Surrogate-model predictions

With ML-r2SCAN, we obtain for vacancy-assisted N on Si sites (with V_Si) in charge state +1 in silicon a migration barrier of 2.75 eV.

With surrogate HSE06, we obtain for mobile interstitial F [+1] in anatase TiO2 a hopping barrier for long-range diffusion of 1.97 eV.

With ML-HSE06, we obtain for the 0 state of N_O bound to a nearest-neighbour O vacancy in BeO [P63mc] (wurtzite) a migration barrier of 3.92 eV.

Calculations on Se_N + V_N complex in the +2 charge state in BN (hexagonal) with ML-estimated r2SCAN yield an activation energy for migration of 5.36 eV.

Calculations on Na atom at an interstitial site in the +1 charge state in zinc-blende GaP with ML-HSE06 yield an energy barrier for diffusion (excluding formation) of 1.04 eV.

Calculations on Cd_Al + V_Al complex carrying total charge -4 in Al2O3 (corundum) with ML-estimated r2SCAN yield a migration barrier of 2.49 eV.

Calculations on mobile interstitial Cr carrying total charge 0 in SiGe, ordered as zinc blende (the real alloy is random) with ML-predicted r2SCAN yield an activation energy for migration of 0.72 eV.

Calculations on Ge on interstitial sites, q = 0 in bulk 2H-WSe2 with ML-r2SCAN yield a migration barrier of 0.93 eV.